Estimated by a model fitted to DFT

ML-predicted r2SCAN+rVV10 gives rhombohedral Ti8C5(0001)/hexagonal Pt2Si3(0001) a work of separation of 4.3 J/m². ML-predicted r2SCAN+rVV10 gives hexagonal Ti2GaC(0001)/cubic ZnTe(110) (remark: this method failed a lab check: work of separation) a work of separation of 2.41 J/m². ML-predicted r2SCAN+rVV10 predicts that trigonal CaMg2Bi2(10-11)/rhombohedral Bi2Se3(0001) has a work of separation of 0.34 J/m². ML-predicted r2SCAN+rVV10 gives rhombohedral LaAlO3(10-14)/cubic ScNiSb(110) a work of separation of 1.21 J/m². ML-predicted r2SCAN+rVV10 predicts that cubic Co3O4(110)/orthorhombic LaCrO3(001) has a work of separation of 2.35 J/m². ML-predicted r2SCAN+rVV10 gives orthorhombic FeAl6(100)/cubic GaN(110) (remark: this method failed a lab check: work of separation) a work of separation of 2.26 J/m². ML-predicted r2SCAN+rVV10 predicts that tetragonal ZrAl3(001)/cubic PbS(100) (remark: this method failed a lab check: work of separation) has a work of separation of 1.15 J/m². ML-predicted r2SCAN+rVV10 gives cubic Pt(110)/tetragonal CuAlTe2(103) (remark: this method failed a lab check: work of separation) a work of separation of 2.94 J/m². ML-predicted r2SCAN+rVV10 predicts that trigonal IrGe4(10-11)/cubic PbF2(110) (remark: this method failed a lab check: work of separation) has a work of separation of 0.44 J/m². ML-predicted r2SCAN+rVV10 gives cubic CaF2(110)/orthorhombic KAuO2(001) a work of separation of 0.25 J/m². ML-predicted r2SCAN+rVV10 predicts that Pt(111) on Al-ended Ta2AlC(0001) (211 MAX structure) (remark: this method has passed no lab check, and failed one on pairs that react) has a work of separation of 5.08 J/m². ML-predicted r2SCAN+rVV10 predicts that cubic MgPd(111)/cubic ScS(100) has a work of separation of 1.79 J/m². ML-predicted r2SCAN+rVV10 gives P63/mcm Zr5Si3(0001) on I4/mcm TlSe(100) (remark: this method failed a lab check: work of separation) a work of separation of 2.7 J/m². ML-predicted r2SCAN+rVV10 gives Pt(001) on YF3(001) (β-YF3 structure) (remark: this method failed a lab check: a work of adhesion's change between two substrates) a work of separation of 0.69 J/m². ML-predicted r2SCAN+rVV10 gives rhombohedral AlF3(01-12)/cubic SrS(100) a work of separation of 0.47 J/m². ML-predicted r2SCAN+rVV10 predicts that hexagonal Zr3Al3C5(0001)/cubic ScB12(111) has a work of separation of 3.25 J/m². ML-predicted r2SCAN+rVV10 gives orthorhombic Ti3B4(001)/trigonal Ta2C(01-11) a work of separation of 4.05 J/m². ML-predicted r2SCAN+rVV10 gives orthorhombic Y4C5(110)/cubic V3Sn(100) a work of separation of 2.92 J/m². ML-predicted r2SCAN+rVV10 gives TaN(10-11) (P-62m)/tetragonal CaWO4(001) (remark: this method failed a lab check: work of separation) a work of separation of 1.68 J/m². ML-predicted r2SCAN+rVV10 gives cubic TmAu(110)/hexagonal NbN(10-10) a work of separation of 2.62 J/m². ML-predicted r2SCAN+rVV10 predicts that tetragonal Ta2Se(001)/trigonal SrZn2P2(0001) (remark: this method failed a lab check: work of separation) has a work of separation of 0.56 J/m². ML-predicted r2SCAN+rVV10 predicts that orthorhombic V6Si5(011)/cubic YIr2(110) has a work of separation of 4.31 J/m². ML-predicted r2SCAN+rVV10 predicts that cubic TmIn3(100)/tetragonal Ti2N(110) has a work of separation of 3.16 J/m². ML-predicted r2SCAN+rVV10 predicts that the Sc(0001)/rutile-type ZnF2(100) interface (remark: this method has passed no lab check, and failed one on pairs that react) has a work of separation of 3.34 J/m². ML-predicted r2SCAN+rVV10 gives cubic ZrIr3(100)/cubic Au(110) a work of separation of 3.88 J/m². ML-predicted r2SCAN+rVV10 gives orthorhombic Pt3Ge2(100)/cubic Co(100) a work of separation of 3.59 J/m². ML-predicted r2SCAN+rVV10 predicts that Pm-3m LuPd(111) on Pm-3m Sc3InN(111) has a work of separation of 2.71 J/m². ML-predicted r2SCAN+rVV10 gives cubic Si(111)/cubic PbTiO3(100) a work of separation of 1.71 J/m². ML-predicted r2SCAN+rVV10 predicts that tetragonal Sn(110)/tetragonal MnAl(001) has a work of separation of 2.56 J/m². ML-predicted r2SCAN+rVV10 gives trigonal Ta2C(0001)/cubic TaC(100) a work of separation of 4.03 J/m². ML-predicted r2SCAN+rVV10 predicts that trigonal Er2O2Se(01-11)/trigonal MgCl2(0001) has a work of separation of 0.23 J/m². ML-predicted r2SCAN+rVV10 predicts that the Ti(0001)/TiSi2(010) (C49 type) interface (remark: this method has passed no lab check, and failed one on pairs that react) has a work of separation of 4.66 J/m².